Estimated by a model fitted to DFT

When the WSi-terminated W5Si3-type W₅Si₃(110)–Ca(001) interface is calculated with ML-predicted r2SCAN+rVV10 (remark: this method has passed no lab check, and failed one on pairs that react), the separation work is 2.5 J/m2.
When the hexagonal Pt₂Ge(11-21)/monoclinic NiPS₃(001) interface is calculated with ML-predicted r2SCAN+rVV10 (remark: this method failed a lab check: work of separation), the ideal work of separation (W_sep) is 0.67 J/m2.
When Fd-3m YRh2(111) on Fm-3m LiBr(100) is calculated with ML-predicted r2SCAN+rVV10 (remark: this method failed a lab check: work of separation), the ideal work of separation (W_sep) is 0.85 J/m2.
When I41/amd CaCrO4(101) on F-43m InAs(110) is calculated with ML-predicted r2SCAN+rVV10, the ideal work of separation (W_sep) is 0.38 J/m2.
When Be(0001) on Ni2Si(101) (Co2Si structure) is calculated with ML-predicted r2SCAN+rVV10 (remark: this method has passed no lab check, and failed one on pairs that react), the separation work is 3.38 J/m2.
When the tetragonal SnO₂(110)/cubic Na₂S(110) interface is calculated with ML-predicted r2SCAN+rVV10, the ideal work of separation (W_sep) is 1.06 J/m2.
We ran ML-predicted r2SCAN+rVV10 on the tetragonal Nb₄N₅(001)/cubic TiC(100) interface and found that its ideal work of separation (W_sep) is 2.15 J/m2.
When I4/mcm Nb5Si3(100) on I41md NbAs(001) is calculated with ML-predicted r2SCAN+rVV10, the ideal work of separation (W_sep) is 4.54 J/m2.
We ran ML-predicted r2SCAN+rVV10 on I41/amd YSi2(001) on Pnma CoB(210) and found that its ideal work of separation (W_sep) is 3.11 J/m2.
When the orthorhombic Nb₂B₃(111)/body-centered cubic Nb(111) interface is calculated with ML-predicted r2SCAN+rVV10, the ideal work of separation (W_sep) is 4.19 J/m2.
We ran ML-predicted r2SCAN+rVV10 on the β-Co(111)/NaCl-type InTe(111) interface and found that its ideal work of separation (W_sep) is 1.78 J/m2.
We ran ML-predicted r2SCAN+rVV10 on I4/mmm WSi2(001) on Fm-3m KCl(110) (remark: this method failed a lab check: work of separation) and found that its ideal work of separation (W_sep) is 0.39 J/m2.
When the fluorite-type NiSi₂(110)–Pb(111) interface is calculated with ML-predicted r2SCAN+rVV10 (remark: this method has passed no lab check, and failed one on pairs that react), the separation work is 1.21 J/m2.
We ran ML-predicted r2SCAN+rVV10 on the orthorhombic HfSi(001)/cubic Ca(110) interface and found that its ideal work of separation (W_sep) is 1.67 J/m2.
When the zircon-type CaCrO₄(101)/4H-CdBr₂(0001) [4H polytype] interface is calculated with ML-predicted r2SCAN+rVV10, the ideal work of separation (W_sep) is 0.28 J/m2.
We ran ML-predicted r2SCAN+rVV10 on the rock salt-type BaO(001)–Cd(0001) interface (remark: this method failed a lab check: a work of adhesion's change between two substrates) and found that its separation work is 0.66 J/m2.